Surrogate-model predictions

| compound | theory | remark | work per unit area to separate the interface into two free surfaces [J/m^2] |
|---|---|---|---|
| P63/mmc Tc(0001) on P42/mnm RuIn3(101) | estimated r2SCAN+rVV10 | this method failed a lab check: work of separation | 2.85 |